Surrogate-model predictions

| Crystal | Functional | Remark | W_sep [J/m²] |
|---|---|---|---|
| Lu(10-10)/BaSiO3(001) | ML-predicted r2SCAN+rVV10 | this method failed a lab check: work of separation | 1.45 |
| Mo2B(101)/SrZn2P2(0001) | ML-predicted r2SCAN+rVV10 | this method failed a lab check: work of separation | 2.75 |
| CoGe(100)/Y2C(0001) | ML-predicted r2SCAN+rVV10 | - | 2.92 |
| V3B4(001)/Pd2B(110) | ML-predicted r2SCAN+rVV10 | - | 3.55 |
| Cmc21 Cs2S3(110) on P63/mmc InSe(0001) | ML-predicted r2SCAN+rVV10 | - | 0.21 |
| TmTl(111)/CaZn2As2(0001) | ML-predicted r2SCAN+rVV10 | this method failed a lab check: work of separation | 1.57 |
| Ca2ZnN2(110)/CaSO4(001) | ML-predicted r2SCAN+rVV10 | - | 0.61 |
| Ni3Sn4(001)/Ba3P4(110) | ML-predicted r2SCAN+rVV10 | this method failed a lab check: work of separation | 1.07 |